Surrogate-model predictions

surrogate r²SCAN+rVV10 predicts that I4/mcm Ni2B(110) on C2/c SrSiO3(10-1) (remark: this method failed a lab check: work of separation) has an interfacial work of separation of 1 J/m^2.

surrogate r²SCAN+rVV10 predicts that the YGa₂(112̄0) [P6/mmm]/ZnAl₂S₄(111) [Fd3̄m] interface (remark: this method failed a lab check: work of separation) has an interfacial work of separation of 1.5 J/m^2.

surrogate r²SCAN+rVV10 predicts that the ZnGeAs₂(100) [I4̄2d]/CuScO₂(112̄0) [P6₃/mmc] interface has an interfacial work of separation of 1.1 J/m^2.

surrogate r²SCAN+rVV10 predicts that the BeO(112̄0) [P6₃mc]/ScPtSb(100) [F4̄3m] interface has an interfacial work of separation of 0.5 J/m^2.

surrogate r²SCAN+rVV10 gives the Zr₃O(101̄1) [R3̄c]/CuSe₂(010) [Pnnm] interface an interfacial work of separation of 4.3 J/m^2.

surrogate r²SCAN+rVV10 gives the LaMg(100) [Pm3̄m]/NbIr₃(110) [Pm3̄m] interface an interfacial work of separation of 4.2 J/m^2.

surrogate r²SCAN+rVV10 gives P63/mmc CrSb(10-10) on I-4 Ni3P(110) an interfacial work of separation of 1.9 J/m^2.

surrogate r²SCAN+rVV10 predicts that NiAl(110) on Si-terminated W₅Si₃(110) (remark: this method has passed no lab check, and failed one on pairs that react) has an interfacial work of separation of 2.8 J/m^2.

surrogate r²SCAN+rVV10 gives R3m NiS(02-21) on I4/m Ti5Se4(110) an interfacial work of separation of 1.3 J/m^2.

surrogate r²SCAN+rVV10 predicts that Bi(0001) on MgWO4(−111) (wolframite structure) (remark: this method failed a lab check: a work of adhesion's change between two substrates) has an interfacial work of separation of 0.3 J/m^2.

surrogate r²SCAN+rVV10 predicts that the InP(110) [F4̄3m]/Ba₂PdF₆(100) [Cmce] interface has an interfacial work of separation of 0.9 J/m^2.

surrogate r²SCAN+rVV10 predicts that Ga(010) on Mo-terminated MoB₂(0001) (remark: this method has passed no lab check, and failed one on pairs that react) has an interfacial work of separation of 3.8 J/m^2.

surrogate r²SCAN+rVV10 gives Cu₃Au(111) on NbN(001) (remark: this method has passed no lab check, and failed one on pairs that react) an interfacial work of separation of 1.9 J/m^2.

surrogate r²SCAN+rVV10 predicts that the Sb₂Te₃(0001) [R3̄m]/PbF₂(111) [Fm3̄m] interface has an interfacial work of separation of 0.3 J/m^2.

surrogate r²SCAN+rVV10 gives Pm-3n Nb3Au(111) on P-3m1 Sb2Te(0001) an interfacial work of separation of 2.4 J/m^2.

surrogate r²SCAN+rVV10 gives Fm-3m HfN(100) on Fm-3m CaF2(110) (remark: this method failed a lab check: work of separation) an interfacial work of separation of 1 J/m^2.

surrogate r²SCAN+rVV10 predicts that the TiH₂(101) [I4/mmm]/RuGa₂(001) [Fddd] interface (remark: this method failed a lab check: work of separation) has an interfacial work of separation of 2.5 J/m^2.

surrogate r²SCAN+rVV10 predicts that the Ge₂ON₂(010) [Cmc2₁]/MgV₂O₆(101̄) [C2/m] interface has an interfacial work of separation of 1.1 J/m^2.

surrogate r²SCAN+rVV10 gives the Nb(100) [Im3̄m]/YRh₂(100) [Fd3̄m] interface an interfacial work of separation of 4.5 J/m^2.

surrogate r²SCAN+rVV10 predicts that Fm-3m LuS(100) on P213 FeSi(100) (remark: this method failed a lab check: work of separation) has an interfacial work of separation of 2.5 J/m^2.

surrogate r²SCAN+rVV10 predicts that the Ba₃SnO(100) [Pm3̄m]/Ca(110) [Fm3̄m] interface has an interfacial work of separation of 1.2 J/m^2.

surrogate r²SCAN+rVV10 predicts that the K₂UO₄(001) [I4/mmm]/AgYTe₂(001) [P4̄2₁m] interface has an interfacial work of separation of 0.2 J/m^2.

surrogate r²SCAN+rVV10 predicts that I4/mmm SrO2(001) on P42/nmc ZrO2(100) has an interfacial work of separation of 1.3 J/m^2.

surrogate r²SCAN+rVV10 gives Fm-3m Yb(100) on Fd-3m Si(100) (remark: this method failed a lab check: work of separation) an interfacial work of separation of 3.4 J/m^2.